| Compound | Space group | Method | Result |
|---|---|---|---|
| LaZnPtCr2 | I-4m2 | ML-r²SCAN | cohesion energy 4.06 eV/atom |
| CaMnSiS₄ | C2/c, monoclinic | ML-HSEsol | volume per atom 21.0 Å^3/atom |